# Approximate values from a learned model for real and hypothetical materials (not calculations)

formula & symmetry & method & remark & result \\
\hline
Si0.69Y0.22Mg0.09Ox glass & - & ML-r²SCAN & a learned potential made the glass & predicted bandgap energy with band tails included 4.7 eV \\
NiIr2O5 & #139 & ML-r²SCAN & - & predicted E_g 0.0 eV \\
CsMnAs2(PO4)3·2H2O & #15 & ML-r²SCAN+U & - & m_h* 25 m0 \\
Be2GeSiP4 & I-4 & ML-r²SCAN & - & isotopically pure average lattice thermal conductivity at 300 K (r2SCAN, BTE) 81 W/(m·K) \\